Estimated by a model fitted to DFT

## Amm2 KNbO3(100) with a Fm-3m Pb(100) overlayer
surrogate r²SCAN+rVV10 results
remark: this method failed a lab check: work of separation
ideal work of separation: 0.26 J m-2

## P21/c MoO2(100) with a Cmcm CrB(021) overlayer
surrogate r²SCAN+rVV10 results
ideal work of separation: 3.23 J m-2

## P-6m2 ZrTe(11-20) with a Fd-3m LiZn(111) overlayer
surrogate r²SCAN+rVV10 results
ideal work of separation: 1.2 J m-2

## Fm-3m BaF2(110) with a P3121 BaZnO2(10-10) overlayer
surrogate r²SCAN+rVV10 results
ideal work of separation: 1.01 J m-2